Values estimated by a neural network for materials that may not exist (not calculations)

When Y3Au2PdGa3 in P-62m is calculated with ML-r²SCAN, the plasma frequency is 3.8 eV.

We ran ML-HSE on C15H10MgO6 in P2/c and found that its predicted band gap is 3.6 eV.

We ran ML-r2SCAN+rVV10 on C17H15BrO in C2 and found that its predicted band gap is 3.2 eV.

We ran ML-r2SCAN with HSE06 band edges on InP(110) with a RhSn overlayer (remark: this method failed a lab check) and found that its electron barrier is 0.4 eV.

We ran ML-GGA-PBEsol on the (10-2) Mn2Co3Ge2O14 surface in P2_1 and found that its surface energy is 1.1 J/m².

We ran ML-HSE on the (100) surface of RbBaCoH6 in F-43m (from the bulk band edges) and found that its ionization energy is 5.3 eV.

We ran ML-r²SCAN on Ge9O17Te in P3 and found that its bulk modulus is 27 GPa.

When Al at the Si position in KNa2YSi6O15 in Imma (at the allowed chemical potentials that minimize its formation energy) is calculated with ML-r2SCAN with HSE06 band edges (remark: further charges may be stable), the formation energy with Fermi level in mid gap is 0.5 eV.